# Machine-learning estimates for real and hypothetical materials

film of trigonal Si3N4(10-10) on hexagonal LiO(10-12); ML-r2SCAN+rVV10; d_min (film–substrate): 1.63 Å
SmAgO2 [R-3m, #166]; ML-r2SCAN+U+rVV10; V/N: 17.5 A^3/atom
Sr2VSe4 [P21/m], (10-1) surface; ML-r2SCAN+rVV10; half the trace of the surface stress tensor (tensile positive): 0.28 N/m
Na2Ni2P3O9N [P213, #198]; ML-r2SCAN shifted to the HSE06 gap; Abbe coefficient: 60.8
BaSr2Ti18N24 [P3m1, #156]; ML-DFT (r2SCAN); phonon free energy Fph(1000 K): -185 meV/atom
SrPtPdAl2 [Ibam]; ML-DFT (r2SCAN); characteristic Debye temperature Θ: 234 K
Ba9Y2O12 [C2/m, #12], (201) face, from the bulk band edges; ML-hybrid DFT (HSE06); conduction band minimum below the vacuum level: 0.25 eV
Li2MgZrO4 [I-4m2]; ML-DFT (r2SCAN); longitudinal wave velocity: 7.88 km s⁻¹
orthorhombic Ag2O3(010) contacted by A15 Nb3Au(100); ML-r2SCAN+rVV10 with HSE06 band edges (remark: this method failed a lab check); Schottky barrier to the valence band: 1.52 eV
Mg4Nb2FeTe2O15 [P-1, #2]; ML-r2SCAN+U and HSE06; frequency of the strongest IR mode: 470 cm^-1
Sc4Ir7P6 [Im-3m, #229]; ML-DFT (r2SCAN); longitudinal wave velocity: 5.29 km s⁻¹
AlSb2 [P6/mmm, #191]; ML-DFT (r2SCAN); hydrostatic bulk modulus: 56 GPa